A fitted model's guesses.

| crystal | space group | system | functional | workfunction [eV] |
|---|---|---|---|---|
| Hf3AsSi5 | Cmcm | (010) surface | ML-DFT (PBEsol) | 4.48 |